Output of a DFT surrogate for possibly hypothetical materials (not calculations)

Calculations on SrCu(TaO4)F (P-1) with ML-DFT (r2SCAN) yield an electron band mass of 9.6 m0.
Calculations on TlCu3S2 (P2_1/c) with ML-r2SCAN, without spin-orbit coupling, over all directions yield an electron band mass of 0.41 m0.
Calculations on ZrVO4 (I41md) with ML-r2SCAN+U yield an electron band mass of 2.40 m0.
Calculations on Ca3YCr3O3(CO3)4 (Pm) with ML-r2SCAN+U yield an electron band mass of 3.8 m0.
With ML-DFT (r2SCAN), we obtain for Ba4Nb3F20 (Cc) an electron band mass of 24.3 m0.
Calculations on K2Cu2NpTe4 (P-1) with ML-r2SCAN+rVV10 yield an electron band mass of 4.3 m0.
With ML-HSE06 with spin-orbit coupling where it matters, over all directions, we obtain for Sr2SnO4 (I4/mmm) an electron band mass of 0.38 m0.
Calculations on Zr24Te8Se35S5 (P2_1) with ML-r2SCAN+rVV10, without spin-orbit coupling, over all directions yield an electron band mass of 0.96 m0.
With ML-DFT (r2SCAN), we obtain for Ba2CeF8 (Cm) an electron band mass of 48 m0.
Calculations on YP3S9 (Cc) with ML-r2SCAN+rVV10 yield an electron band mass of 2.46 m0.
Calculations on Si5H8F6O (P-1) with ML-r2SCAN+rVV10 yield an electron band mass of 1.77 m0.
With ML-r2SCAN+U, we obtain for Tl2AlF5 (Cmcm) an electron band mass of 0.65 m0.
Calculations on BaEr2Te4 (Pnma) with ML-r2SCAN+rVV10 yield an electron band mass of 0.40 m0.
Calculations on Ba2SrPuO6 (P2_1/c) with ML-r2SCAN+U yield an electron band mass of 33 m0.
Calculations on Rb8NpS6 (R3) with ML-r2SCAN+rVV10 yield an electron band mass of 13.4 m0.
Calculations on Cs2K2IrO4 (P21/c) with ML-DFT (r2SCAN) yield an electron band mass of 18.5 m0.
With ML-r2SCAN+U, we obtain for AgCdFe2O7 (C2/m) an electron band mass of 2.37 m0.
With ML-r2SCAN+rVV10, we obtain for CH5ClN6 (P2_1/c) an electron band mass of 5.7 m0.
With ML-r2SCAN+rVV10, we obtain for C10H26IKN2O6 (P-1) an electron band mass of 2.12 m0.
Calculations on NaPuO(VO4) (C2/c) with ML-DFT (r2SCAN) yield an electron band mass of 4.6 m0.
Calculations on beta-ZrNI with ML-r2SCAN+rVV10 yield an electron band mass of 0.75 m0.
With ML-r2SCAN, over all directions, we obtain for Ge4S9 (Cmce) an electron band mass of 1.10 m0.
With ML-DFT (r2SCAN), we obtain for Nd2GeO4Te (Pbcm) an electron band mass of 0.90 m0.
Calculations on SrPdSc2O6 (P6_3/mcm) with ML-DFT (r2SCAN) yield an electron band mass of 5.2 m0.